ML estimates for known or invented materials

Calculations on HfTi2FeSi3 (Pmn21) with ML-DFT (r2SCAN) yield a ρ × λ (best axis) of 24 ×10⁻¹⁶ Ω m².
Calculations on hexagonal AlB₃Fe₄N₂Ti₇Zn (P6̄m2, No. 187) with ML-DFT (r2SCAN) yield a ρ × λ (best axis) of 21 ×10⁻¹⁶ Ω m².
With ML-DFT (r2SCAN), we obtain for tetragonal CrMn₃N₄Ni₈Ru₄ (P4̄m2, No. 115) a ρ × λ (best axis) of 15 ×10⁻¹⁶ Ω m².
Calculations on monoclinic O₂SbV (C2/m, No. 12) with ML-r2SCAN+U yield a ρ × λ (best axis) of 9 ×10⁻¹⁶ Ω m².